Machine-learning estimates, not calculations

Al2O3, Co on interstitial sites with charge +2, corundum by ML-HSE06 → hopping barrier for long-range diffusion 3.15 eV
BN [P63/mmc], interstitial Re atoms with charge +2, hexagonal by ML-predicted r2SCAN → migration barrier 0.71 eV
litharge-type SnO, +4 state of interstitially diffusing Ta by ML-HSE06 → rate-limiting migration barrier 1.32 eV
WS2, Ca in interstitial configuration in charge state +2, bulk 2H by ML-HSE06 → migration barrier 1.35 eV
CdTe [F-43m], interstitial Au diffusion, zinc-blende, charge +1 by ML-predicted r2SCAN → energy barrier for diffusion (excluding formation) 0.48 eV
4H-SiC, Hf(i)^+1 by surrogate HSE06 → long-range migration barrier 2.15 eV
diamond, Zn interstitial, q = +1 by ML-HSE06 → long-range migration barrier 0.94 eV
bixbyite Y2O3, Cl(i) carrying total charge -1 by surrogate HSE06 → migration barrier 1.56 eV
YF3 [Pnma], Cu atom at an interstitial site in charge state +1, orthorhombic by ML-predicted r2SCAN → activation energy for migration 1.08 eV
Nb [Im-3m], diffusing He interstitials, bcc by estimated r2SCAN → hopping barrier for long-range diffusion 0.11 eV
zinc-blende GaP, interstitial W atoms with charge +6 by ML-r2SCAN → migration barrier 2.31 eV
ZnS [F-43m], +1 state of Nb_Zn + V_Zn complex, zinc-blende by surrogate r2SCAN → kinetic barrier to long-range diffusion 1.7 eV
TiN [Fm-3m], Nb_N–V_N complex, rock-salt by ML-r2SCAN → kinetic barrier to long-range diffusion 4.02 eV
HfZrO4, +3 state of Y interstitial, ordered ferroelectric by ML-predicted r2SCAN → activation energy for migration 2.36 eV
SrTiO3, interstitial P atom carrying total charge -1, tetragonal by ML-r2SCAN → migration barrier 1.19 eV
β-Ga2O3, W_Ga–V_Ga complex in the -3 charge state by ML-predicted r2SCAN → migration barrier 2.58 eV